Ti5TaN4 in Pmmm
functional: ML-r2SCAN
formation energy per atom: -1.58 eV atom⁻¹

non-crystalline Si0.21As0.08Sb0.71
functional: an ML model of a learned potential
density ρ: 5.28 g/cm3

tin diselenide monolayer contacted by copper (110)
functional: ML-r2SCAN+rVV10 with HSE06 band edges
remark: this method failed a lab check
Φ_Bn: 0.22 eV

Sr2ScAlS5 in Cmc21, Al migration by the vacancy mechanism, charge: 1, path: the easiest
functional: ML-r2SCAN on a learned potential's paths
activation barrier for hopping: 1.23 eV

CrRh9As19Te in R-3m
functional: ML-r2SCAN+rVV10
B_0: 142 GPa

ScGeTaO6(0001) surface in P312
functional: ML-r2SCAN
ionization potential: 8.29 eV

C20H34V6NiO4 in P-1
functional: ML-r2SCAN+rVV10
formation energy per atom: -0.30 eV atom⁻¹

Zr5TiCu4 in P4/mmm
functional: ML-r2SCAN
formation energy per atom: -0.08 eV atom⁻¹

tetragonal barium titanate (110)/cubic sodium chloride (100) heterostructure
functional: ML-r2SCAN+rVV10 with HSE06 band edges
band offset VBM(film) − VBM(substrate): 0.75 eV

hexagonal Ti2GaN (0001) on cubic barium stannate (100)
functional: ML-r2SCAN+rVV10 with HSE06 band edges
remark: this method failed a lab check
Φ_Bn: -0.81 eV

Tl2CdSnTe4(100) surface in I-42m, from the bulk band edges
functional: ML-HSE06
ionization potential: 5.48 eV

AgCrS2 in P6_3/mmc, Cr-site Sb (SbCr)
functional: ML-r2SCAN+rVV10 with HSE06 band edges
remark: further charges may be stable
(0/-1) level relative to the valence band maximum: 1.77 eV

VGa2Te3S in P1
functional: ML-r2SCAN+rVV10 and PBEsol+U
ion-clamped dielectric constant: 10.7

P in Cmce, dilute S solute
functional: ML-r2SCAN+rVV10
enthalpy of solution from the pure element: 0.26 eV

SnNi4O6 in Cmcm, neutral O vacancy, O-rich
functional: ML-r2SCAN
energy of formation: 3.64 eV

Ta3VMo in P-1
functional: ML-r2SCAN
estimated band-gap energy: 0.00 eV

Al2SiO5 in P-1
functional: ML-r2SCAN0
ion-clamped dielectric constant: 2.78

Fm-3m SrF2(111) on P-421m BaS3(100)
functional: ML-r2SCAN+rVV10
remark: this method failed a lab check
interfacial work of separation: 0.44 J/m2

AuIn2Sb in R-3m
functional: ML-r2SCAN+rVV10
formation energy per atom: -0.13 eV atom⁻¹

Bi8S21 in P-1, (012) surface
functional: ML-r2SCAN
ionization potential: 5.42 eV

NiSnSe3 in R3m
functional: ML-rev-vdW-DF2
formation energy per atom: -0.30 eV atom⁻¹

non-crystalline Sc0.46Ba0.37Ti0.17O1.4
functional: ML-r2SCAN
remark: a learned potential made the glass
ε(0): 16.8

Pr4ZnS3 in I4/mmm, (105) surface
functional: ML-r2SCAN
E_surf: 0.84 J/m2

Bi in R-3m, dilute Ca impurity
functional: ML-r2SCAN+rVV10
enthalpy of solution from the pure element: -0.98 eV